Estimated by a model fitted to DFT

At the estimated HSE06 level, the P_Ge-Ti_Ge complex in quartz-type GeO2 shows a neutral binding energy of 0.27 eV.

According to estimated HSE06, Ge on Si's site next to O on C's site in 3C-SiC has a binding energy (positive if they attract) (Fermi level at the conduction band's bottom) of 0.31 eV.

According to surrogate HSE06, Ga occupying one Ge site paired with substitutional Sc on the Si site at nearest-neighbour distance in zinc-blende SiGe in F-43m (an ordered alloy) has an energy released by the reaction Ga_Ge(-1) + Sc_Si(-1) + 2 h⁺ → Ga_Ge–Sc_Si(0) of 0.16 eV.

At the estimated HSE06 level, an Al atom occupying a Zr site next to Br on the O site in Hf0.5Zr0.5O2 in hafnia's polar orthorhombic form, with Hf and Zr in alternate (001) planes shows an equilibrium binding energy at mid-gap of 1.3 eV.